Estimates, from a fitted model

For each compound: ML-estimated thermal conductivity k [W/m·K]; ML-estimated enthalpy of formation from the elements [eV/atom]; ML-estimated average volume per atom [Å³]
Ca3Ni3Rh4C6O24 3.59 -1.71 10.44
CaZn(CO3)2 3.11 -2.10 10.60
NaAlS2 3.18 -1.47 22.0
V2P (divanadium phosphide) 19.5 -0.80 12.81
Al2Ni 91 -0.47 14.57
RbBr0.96Cl0.04 2.17 -2.04 40.5
RbYMgF6 2.04 -3.94 15.12
orthorhombic Ca2AlPd2 (Fdd2, orthorhombic) 26.8 -0.76 21.9
CaAg2SnSe4 0.462 -0.74 25.7
cubic BiRbTe2 (Fm-3m, cubic) 0.65 -0.61 38.0
Ho3Lu2O10P 2.11 -3.72 12.85
TaSe1.88Te0.12 3.64 -0.87 22.2
Tb2Ni12As7 4.02 -0.59 13.79
Zr0.97Y0.03O1.926 5.5 -3.82 11.47
In2AlSb3 4.96 -0.19 32.2
H14Ge2Co3 6.0 0.12 8.65